# A fitted model's guesses for possibly hypothetical materials (not simulated directly)

Compound, Functional, Remark, Electron barrier from the first layer into the second [eV]
In0.8125Ga0.1875P/MgSe on In0.3125Al0.6875As(001), ML-HSE06+SOC, this method failed a lab check, 0.67
"Ga0.375In0.625As/In0.3125Al0.6875As0.375Sb0.625 heterojunction, pseudomorphic on InP(001)", ML-HSE06+SOC, this method failed a lab check, 1.05
"Sn0.125Ge0.875/Ge0.375Si0.625 heterojunction, pseudomorphic on Si0.25Ge0.75(001)", ML-HSE06+SOC, this method failed a lab check, -0.32
"InP0.5625As0.4375/GaSb0.125As0.875 heterojunction, pseudomorphic on InP(110)", ML-HSE06+SOC, this method failed a lab check, -0.11
"Ga0.75In0.25N/In0.25Al0.125Ga0.625N heterojunction, pseudomorphic on InN(0001)", ML-HSE06+SOC, this method failed a lab check, 0.14
In0.25Al0.75Sb/In0.875Al0.125As on GaSb(001), ML-HSE06+SOC, this method failed a lab check, -1.23
"HgSe/Ga0.4375Al0.5625As heterojunction, pseudomorphic on AlAs0.625P0.375(001)", ML-HSE06+SOC, this method failed a lab check, 1.47
In0.25Al0.75As0.75Sb0.25/GaAs0.5Sb0.5 on InP(001), ML-HSE06+SOC, this method failed a lab check, -0.39
"Ga0.8125Al0.1875N/In0.0625Al0.3125Ga0.625N heterojunction, pseudomorphic on Al0.1875Ga0.8125N(0001)", ML-HSE06+SOC, this method failed a lab check, -0.06
"Al0.0625In0.9375As/In0.25Al0.1875Ga0.5625As0.125Sb0.875 heterojunction, pseudomorphic on GaSb(001)", ML-HSE06+SOC, this method failed a lab check, 0.80
"GaSb0.6875P0.3125/InP heterojunction, pseudomorphic on GaSb(001)", ML-HSE06+SOC, this method failed a lab check, -0.19
"GaP0.875As0.125/In0.375Al0.625As0.375P0.625 heterojunction, pseudomorphic on GaAs(001)", ML-HSE06+SOC, this method failed a lab check, 0.08
Zn0.5Cd0.5Se/In0.5Al0.5As0.8125P0.1875 on InP(001), ML-HSE06+SOC, this method failed a lab check, 0.39
Al0.375Ga0.625As0.375P0.625/Al0.8125Ga0.1875As on InP(001), ML-HSE06+SOC, this method failed a lab check, 0.17
"Ga0.0625In0.9375As/Al0.3125In0.6875P heterojunction, pseudomorphic on InP(001)", ML-HSE06+SOC, this method failed a lab check, 0.89
"Ga0.9375In0.0625Sb/GaSb heterojunction, pseudomorphic on AlSb(110)", ML-HSE06+SOC, this method failed a lab check, 0.05
"In0.1875Ga0.8125As0.0625Sb0.9375/InP heterojunction, pseudomorphic on GaSb(001)", ML-HSE06+SOC, this method failed a lab check, -0.27
"GaAs/Ga0.4375In0.5625As heterojunction, pseudomorphic on In0.125Ga0.875As(001)", ML-HSE06+SOC, this method failed a lab check, -0.37
"In0.25Al0.1875Ga0.5625As/In0.1875Ga0.8125As0.4375P0.5625 heterojunction, pseudomorphic on GaAs(001)", ML-HSE06+SOC, this method failed a lab check, 0.16
Cd0.5Mg0.5Te/Cd0.75Mg0.25Te on CdTe(001), ML-HSE06+SOC, this method failed a lab check, -0.25
"Al0.8125In0.1875P/Sn0.125Si0.875 heterojunction, pseudomorphic on Si(001)", ML-HSE06+SOC, this method failed a lab check, -0.10
"MgSe0.125S0.875/Ga0.875In0.125P heterojunction, pseudomorphic on GaAs(001)", ML-HSE06+SOC, this method failed a lab check, -0.37
"Ga0.3125Al0.6875N/Mg0.375Cd0.125Zn0.5O heterojunction, pseudomorphic on Mg0.3125Zn0.6875O(0001)", ML-HSE06+SOC, this method failed a lab check, -0.98
"Ga0.3125Al0.6875Sb/Ga0.5In0.5As heterojunction, pseudomorphic on InAs(001)", ML-HSE06+SOC, this method failed a lab check, -1.26
"In0.25Ga0.75As0.3125Sb0.6875/In0.5Al0.1875Ga0.3125As0.8125Sb0.1875 heterojunction, pseudomorphic on GaAs(001)", ML-HSE06+SOC, this method failed a lab check, -0.17
"In0.4375Ga0.5625As0.4375Sb0.5625/Cd0.75Hg0.25Se heterojunction, pseudomorphic on InP(001)", ML-HSE06+SOC, this method failed a lab check, -0.60
"GaP0.0625As0.9375/Cd0.75Zn0.25Se heterojunction, pseudomorphic on In0.54Al0.46As(001)", ML-HSE06+SOC, this method failed a lab check, -0.19
"In0.25Ga0.75As0.75Sb0.25/Cd0.4375Zn0.5625Se heterojunction, pseudomorphic on Zn0.375Cd0.625Se(001)", ML-HSE06+SOC, this method failed a lab check, 0.14
In0.125Al0.875P/Al0.0625Ga0.9375P0.9375Sb0.0625 on GaAs0.25P0.75(110), ML-HSE06+SOC, this method failed a lab check, 0.48
"Ga0.25In0.75As/Ga0.5In0.5As heterojunction, pseudomorphic on In0.625Al0.375As(001)", ML-HSE06+SOC, this method failed a lab check, 0.12
"Mg0.5Hg0.5Se/In0.5Al0.5As0.0625P0.9375 heterojunction, pseudomorphic on GaSb(001)", ML-HSE06+SOC, this method failed a lab check, 0.63
InAs0.125P0.875/In0.6875Ga0.3125As0.375Sb0.625 on InP(110), ML-HSE06+SOC, this method failed a lab check, 0.05